README: all listed values are machine-learned estimates of what the stated method would give and should not be cited as calculations or measurements. Some random noise has been added.

For the pair binding energy for neutral pair from neutral constituents (positive = bound) for the palladium–sulfur complex (Pd_i–S_i) in α-Ge, the estimated HSE06 hybrid DFT value is 0.6 eV.
Method: estimated HSE06 hybrid DFT; property: binding energy Eb (positive if bound) for neutral pair from neutral constituents; structure: the niobium interstitial neighboring a nitrogen substitutional on phosphorus in zinc blende GaP (F-43m); value: 1.0 eV.
In estimated r2SCAN meta-GGA, the bulk-to-interface transfer energy (dopant energy at the best interface site minus that in the semiconductor) associated with interstitial tungsten at the YB₂ (relaxed from COD 1510853)/Si(111) interface (remark: an idealized interface) is -1.3 eV.
The estimated HSE06 hybrid DFT result for the binding energy (positive if they attract) (between neutral defects) of Si on O's site next to interstitial Zr in monoclinic ZrO2 (P21/c) is 1.8 eV.
